{"compound": "In0.3125Al0.6875Sb/InAs on In0.8125Ga0.1875As(001)", "method": "ML-HSE06+SOC", "remark": "this method failed a lab check", "VBO (first layer − the second layer) [eV]": 0.53}
{"compound": "Al0.4375In0.5625As/AlSb0.3125As0.6875 heterojunction, strained to AlAs0.25Sb0.75 (110)", "method": "ML-HSE06+SOC", "remark": "this method failed a lab check", "VBO (first layer − the second layer) [eV]": -0.12}